Predictions of a model fitted to DFT (not calculations).

We ran ML-r2SCAN meta-GGA on YV5O14 (Pnma) and found that its hole effective mass is 9.2 m0.
When the berlinite-type GaPO4(01−12)–TiN(001) interface is calculated with ML-r²SCAN+rVV10 (remark: this method failed a lab check), the ideal work of separation (W_sep) is 1.22 J/m^2.
When TaN2H (R3m) (at 300 K) is calculated with ML-r2SCAN meta-GGA, the isotopically pure lattice thermal conductivity is 27.4 W/(m·K).
We ran ML-r2SCAN meta-GGA on Ba2PdCrCu6 (Fm-3m) and found that its estimated band gap is 0.00 eV.
We ran ML-r2SCAN meta-GGA on the (20-1) surface of Fe3Co15Tc3B2 (C2/m) and found that its surface energy is 2.55 J/m^2.
We ran ML-HSE06 hybrid DFT on O substituting for N in BN (P6_3/mmc) (remark: further charges may be stable) and found that its (-/0) CTL above the VBM is 5.28 eV.
We ran ML-r²SCAN+rVV10 on amorphous Si65Al35 oxynitride with 54% N (remark: a learned potential made the glass) and found that its formation energy is -1.95 eV atom⁻¹.
We ran an ML model of the study of a defect (r²SCAN, against HSE06's band edges, with one trapped carrier's self-interaction removed) on Zn substituting for Ge in Sr4GeN4 (C2/c) (remark: further charges may be stable) and found that its defect formation energy at mid-gap under the most favorable growth conditions is 1.96 eV.
When RbBaSrO4 (I4mm) is calculated with ML-r²SCAN+rVV10, the estimated band gap is 0.00 eV.
We ran ML-r2SCAN meta-GGA on CaScInTeSe6 (Pmmm) and found that its bulk modulus K is 45.6 GPa.
We ran ML-r²SCAN+rVV10 on hexagonal Zn(10-10) on a cubic PbSe(100) substrate (remark: this method failed a lab check) and found that its separation work is 0.65 J/m^2.
When O diffusion via vacancies in YGaO3 (Pnma) (ion charge: -2, path: the easiest) is calculated with ML-r²SCAN on a learned potential's paths, the diffusion energy barrier is 0.58 eV.